Approximate values from a learned model for known or invented materials (not calculations).

1. C10 F14 Li1 N1(010) slab in P-1: ML-DFT-r2SCAN VBM depth below vacuum 6.60 eV
2. Hg<sub>0.6875</sub>Zn<sub>0.1875</sub>Cd<sub>0.125</sub>Te–MgTe heterointerface, coherently strained to (001)-oriented CdTe: ML-HSE06 + spin-orbit coupling (remark: this method failed a lab check) valence band lineup (Hg<sub>0.6875</sub>Zn<sub>0.1875</sub>Cd<sub>0.125</sub>Te measured from MgTe) 1.01 eV
3. c-BN(110) contacted by Y<sub>3</sub>Au<sub>2</sub>: ML-r2SCAN with HSE06 band edges (remark: this method failed a lab check) Schottky barrier to the conduction band 2.72 eV
4. largely disordered Pt<sub>3</sub>Zr in contact with ZrO<sub>2</sub>: ML-DFT-r2SCAN (remark: a learned potential made the glass) unrelaxed W<sub>ad</sub> 3.49 J/m2
5. InGaP<sub>2</sub>(110) contacted by NbCrN: ML-DFT-r2SCAN γ<sub>int</sub> 0.49 J/m2
6. GaAs channel with a Si<sub>0.8</sub>Ga<sub>0.2</sub>O<sub>1.9</sub> dielectric: ML-r2SCAN with hybrid band edges (remark: a learned potential made the glass; this method failed a lab check) conduction-edge offset (Si<sub>0.8</sub>Ga<sub>0.2</sub>O<sub>1.9</sub> minus GaAs) 2.80 eV
7. Sr5AgGa2 in I4/mcm: ML-DFT-r2SCAN shear modulus G 10.4 GPa
8. double-layer RbClO<sub>3</sub>: ML-r2SCAN+rVV10 (remark: this method failed a lab check) work of adhesion 0.234 J/m2
9. Ba2 O2 S2 Si1 in P2<sub>1</sub>/m: ML-DFT-r2SCAN (remark: without LO-TO splitting) highest-frequency Γ mode without LO–TO splitting 878 cm^-1
10. Ti (titanium) in Pm-3n, Ir at infinite dilution: ML-DFT-r2SCAN impurity solution energy relative to its pure element -2.13 eV
11. Cu2BeSiS4 in I-42m, N on Si's site: ML-r2SCAN with HSE06 band edges (remark: further charges may be stable) E(0/−1) - E<sub>VBM</sub> 1.05 eV
12. SiGe(001) contacted by TaB: ML-r2SCAN with HSE06 band edges (remark: this method failed a lab check) Schottky barrier to the conduction band 0.68 eV
13. Ca2 Cu1 P3 Zn2 in P6<sub>3</sub>/mmc, Tm<sub>Ca</sub> defect, under the most favorable growth conditions for the defect: ML-r2SCAN with HSE06 band edges (remark: further charges may be stable) defect formation energy E^f for a mid-gap Fermi level 0.91 eV
14. 63TiO<sub>2</sub>–28BaO–9GeO<sub>2</sub> glass (mol%): ML-r2SCAN with HSE06's shift (remark: a learned potential made the glass; this method failed a lab check) estimated Tauc gap 4.39 eV
15. Ir3 Si4 in I4<sub>1</sub>22: ML-DFT-PBEsol estimated electronic band gap 0.00 eV
16. Zr10Al6C in P-31m: ML-DFT-r2SCAN intrinsic resistivity at 300 K 144 uOhm cm